Estimates, from a fitted model

ML-estimated formation enthalpy [eV/atom]:
NaZrO$_3$ = -3.0
Sc5Ge3 (P63/mcm) = -1.0
BaTa$_5$O$_8$ = -2.7
CdSc2O4 = -3.2
Cl$_4$Ti$_5$ = -1.3
K2NaI3 = -1.6
NaP$_3$ = -0.25
CaNaO$_2$ = -2.3
Zr$_4$Ge$_3$O$_{14}$ = -3.0
CaBr = -1.9
Au$_2$CuF$_8$ (#14) = -1.3
Re2Ag5Cl13 = -0.75
MgAs$_2$ (#98) = -0.40
Ge2Bi2Se5 = -0.36
La$_2$GaNi$_9$ = -0.32
Na$_2$Te$_2$O$_7$ = -1.4
Ce$_{0.94}$SrY$_{0.06}$O$_{2.975}$ = -3.5
Ni2SiRh = -0.54
Ni$_2$CuCl$_6$ = -0.9
Ti$_3$Pb = -0.23
dibromine pentoxide = 0.03
YbTaH$_6$ = -0.30
Te$_2$SeO$_7$ = -1.0
KV3 (Pm-3m) = 0.25